C7H7CuINO2 in P2_1/c
functional: ML-r²SCAN+rVV10
volume: 11.0 Å³ per atom

LiSmGe2 in Pnma
functional: ML-r2SCAN
volume: 20.2 Å³ per atom

In2WN4 in Fd-3m
functional: ML-r²SCAN+rVV10
volume: 13.0 Å³ per atom

BaSr2SiO in P4_2/nmc
functional: ML-r²SCAN+rVV10
volume: 27.2 Å³ per atom